Surrogate-model predictions

F-43m GaSb(100) on F-43m TiNiSn(100) / ML-predicted r²SCAN+rVV10 / interface separation energy: 2.82 J/m²
F-43m SiC(100) on Ibam Ba2ZnAs2(010) / ML-predicted r²SCAN+rVV10 / interface separation energy: 1.98 J/m²
Pm-3m ScPd3(110) on Fm-3m NbC(100) / ML-predicted r²SCAN+rVV10 / interface separation energy: 2.55 J/m²
interface between Cd(0001) and orthorhombic perovskite-type LaScO3(100) / ML-predicted r²SCAN+rVV10 (remark: this method failed a lab check: a work of adhesion's change between two substrates) / work of interfacial separation per unit area: 0.66 J/m²
Ge2ON2(110) (Cmc21) with a B13C2(01-12) (R-3m) overlayer / ML-predicted r²SCAN+rVV10 (remark: this method failed a lab check: work of separation) / interface separation energy: 3.91 J/m²
Fm-3m MgO(100) on Immm Na2PtO2(010) / ML-predicted r²SCAN+rVV10 / interface separation energy: 0.65 J/m²
Pm-3m HoRh(110) on P41212 Ti5Si4(101) / ML-predicted r²SCAN+rVV10 / interface separation energy: 3.09 J/m²
Co2FeSi(100) (Fm-3m) with a TaS2(0001) (P63/mmc) overlayer / ML-predicted r²SCAN+rVV10 / interface separation energy: 1.96 J/m²